Estimates for ideal, clean interfaces

Formula & Theory & Ideal work of separation (W_sep) [J/m²] \\
\hline
CoSi(100) (P213) covered by HfN(100) (Fm-3m) & estimated r2SCAN+rVV10 & 3.2 \\
Zr5Al3C(10-10) (P63/mcm) covered by LaRu2(100) (Fd-3m) & estimated r2SCAN+rVV10 & 3.5 \\